Values estimated by a neural network:

Ca6Sb5 [R-3c] was studied in ML-r2SCAN+rVV10, where its atomisation energy per atom equals 3.60 eV per atom.

intermetallic Ir5Ag2Mg5 [P4mm] was studied in ML-DFT-r2SCAN, where its atomisation energy per atom equals 4.41 eV per atom.

Within ML-DFT-r2SCAN, intermetallic Zr15GaSn4 [P4/mmm] is found to have an atomisation energy per atom of 5.47 eV per atom.

Within ML-DFT-r2SCAN, intermetallic Ca2ZnGa5 [Pbam] is found to have an atomisation energy per atom of 2.80 eV per atom.